Approximate values from a learned model for real and hypothetical materials.

P-3m1 Ta2C(01-11) on I-42d ZnSnSb2(100) / ML-r2SCAN+rVV10 with HSE06 band edges (remark: this method failed a lab check) / n-SBH: 0.39 eV